Estimated by a model fitted to DFT

| Compound | Theory | Remark | Work of separation [J/m²] |
|---|---|---|---|
| Pd(001) on NbB(111) (CrB structure) | ML-r²SCAN+rVV10 | this method has passed no lab check, and failed one on pairs that react | 4.8 |
| Cd (0001) on Sb$_{2}$O$_{3}$ (100) (valentinite type) | ML-r²SCAN+rVV10 | this method failed a lab check: a work of adhesion's change between two substrates | 0.19 |
| orthorhombic Co$_{2}$Si (100)/orthorhombic Pb$_{3}$O$_{4}$ (100) stack | ML-r²SCAN+rVV10 | this method failed a lab check: work of separation | 2.11 |
| hexagonal Be (10$\bar{1}$1)/hexagonal LaGa$_{2}$ (0001) stack | ML-r²SCAN+rVV10 | - | 2.38 |
| Im-3m Fe(110) on R-3m PtCoO2(0001) | ML-r²SCAN+rVV10 | - | 5.98 |
| hexagonal MoP (10$\bar{1}$0)/trigonal HfS$_{2}$ (0001) stack | ML-r²SCAN+rVV10 | this method failed a lab check: work of separation | 0.41 |
| tetragonal YSi$_{2}$ (001)/cubic VFeSb (110) stack | ML-r²SCAN+rVV10 | this method failed a lab check: work of separation | 2.87 |
| tetragonal Ni$_{3}$P (100)/hexagonal SrCuAs (10$\bar{1}$0) stack | ML-r²SCAN+rVV10 | this method failed a lab check: work of separation | 2.06 |